Output of a DFT surrogate for possibly hypothetical materials (not simulated directly).

Cd3Te2S (P3m1) by ML-r2SCAN and r2SCAN+rVV10 → below-gap reflectance 0.208
AlOF (No. 9) by ML-r2SCAN and r2SCAN+rVV10 → below-gap reflectance 0.0406
Co2CaSi4GeS12 (No. 8) by ML-r2SCAN+U and HSE06 → below-gap reflectance 0.162
CaBr3 (No. 63) by ML-HSE06 → below-gap reflectance 0.107
ZnCa2AsP (No. 36) by ML-r²SCAN → below-gap reflectance 0.244
ordered W0.5Mo0.5O3 (No. 148) by ML-HSE06 → below-gap reflectance 0.199
TlLiHAsO3 (No. 2) by ML-r2SCAN and r2SCAN+rVV10 → below-gap reflectance 0.096
NiMn3Ti8CaSr3O24 (No. 146) by ML-HSE06 → below-gap reflectance 0.145
GaNbMoO7 (R3) by ML-HSE06 → below-gap reflectance 0.115
CaSc2O7B2 (No. 167) by ML-HSE06 → below-gap reflectance 0.071
RhGaLa2O6 (No. 12) by ML-HSE06 → below-gap reflectance 0.149
Mn2Mg4Se3S5 (No. 2) by ML-HSE06 → below-gap reflectance 0.256
RaCu2O2 (C2/c) by ML-r²SCAN → below-gap reflectance 0.154
LuAl5O10H2 (No. 5) by ML-r²SCAN → below-gap reflectance 0.079
SrV3O8 (C2/m) by ML-HSE06 → below-gap reflectance 0.115
BeSi2N2O2 (No. 127) by ML-HSE06 → below-gap reflectance 0.084